## Al(111)/rock salt-type VC(001)
ML-r²SCAN+rVV10 results
remark: this method failed a lab check
work of separation: 1.85 J/m²

## crystalline HfTaC2 on amorphous ZrO2 with 7 O/nm² between them
ML-DFT-r2SCAN results
remark: a learned potential made the glass; this method failed a lab check
effective work function: 3.57 eV

## Ta₂Zn₂Mg₂O₉ (space group P-3c1)
ML-DFT-r2SCAN results
mean electron mass: 1.21 electron masses

## amorphous Cu64Ti36 oxide
ML-r²SCAN+rVV10 results
remark: a learned potential made the glass
formation energy: -2.14 eV/atom

## Bi(0001)/fluorite-type BaF₂(111)
ML-r²SCAN+rVV10 with HSE06 band edges results
electron barrier: 3.86 eV

## Y₂O₅C (space group Ama2)
ML-DFT-r2SCAN results
mean electron mass: 1.20 electron masses

## W3Au on amorphous SiO2
ML-DFT-r2SCAN results
remark: a learned potential made the glass
unrelaxed work of separation: 0.72 J/m²

## Ba2Th4Ni6Sn3GeO24 (space group C2/c), (11-3) surface
ML-DFT-r2SCAN results
ionization potential: 5.17 eV

## MgAg₂GeSe₄ (space group Pc), (10-1) surface, from the bulk band edges
ML-DFT-HSE06 results
ionization potential: 6.29 eV

## Be₂SiC₂ (space group P6₃mc), point defect Cᵢ
ML-DFT-HSE06 results
remark: further charges may be stable
transition level above valence band (+1/0): 0.98 eV

## AuSe (space group Pbca)
ML-DFT-r2SCAN results
shear modulus: 10.5 GPa

## MgCN2 (space group P63/mmc), interstitial H, in the growth that favours it most
ML-r²SCAN with HSE06 band edges results
remark: further charges may be stable
formation energy with Fermi level in mid gap: 2.52 eV

## Fe₂Tb₅Sb₃Te₅ (space group P-6m2), Sb/Te site exchange, charge: 0
ML-r²SCAN+rVV10 results
energy to exchange two nearby atoms: 0.38 eV

## Hf18Cr4C3N8 (space group P42/mnm), (100) surface
ML-DFT-r2SCAN results
work function: 3.59 eV

## ordered In₀.₅Al₂.₅Ag₂ (space group P4/mmm)
ML-DFT-r2SCAN results
bulk modulus: 91 GPa

## Si₀.₆₅Sr₀.₃Ti₀.₀₅O₁.₇ glass
an ML model of a learned potential results
density: 3.02 g/cm³

## LaPd₃Nb₈ (space group P4/mmm)
ML-DFT-r2SCAN results
shear modulus: 42.7 GPa

## Ba0.5Ca0.5TiO3/KTaO3 on KTaO3(001)
an ML model of a dielectric-dependent hybrid + spin-orbit coupling results
remark: this method failed a lab check
hole barrier from the first layer into the second: 0.33 eV

## AlYO3 (space group P63/mmc), Al migration by the vacancy mechanism, charge: 3, path: the easiest
ML-r²SCAN on a learned potential's paths results
migration barrier: 2.28 eV

## Sb(0001) on PdSi(011) (MnP structure)
ML-r²SCAN+rVV10 results
remark: this method failed a lab check
work of separation: 0.92 J/m²

## β-AlGaO₃/β-(AlₓIn₁₋ₓ)₂O₃ (x = 0.75), (001) orientation, at the in-plane lattice constant of β-Al₀.₂₅Ga₁.₇₅O₃
an ML model of a dielectric-dependent hybrid + spin-orbit coupling results
remark: this method failed a lab check
electron barrier from the first layer into the second: -0.12 eV

## NbZn₄Li₃S₈ (space group P1)
ML-DFT-r2SCAN results
hole mass: 1.54 m_e

## Pd₆Ga₂HfSr₄O₁₅ (space group P-1), point defect V_Sr
ML-r²SCAN with HSE06 band edges results
remark: further charges may be stable
transition level above valence band (+1/0): 0.22 eV

## Pnma NiSi(001) on I-42d MgGeAs2(101)
ML-r²SCAN+rVV10 with HSE06 band edges results
remark: this method failed a lab check
electron barrier: 0.83 eV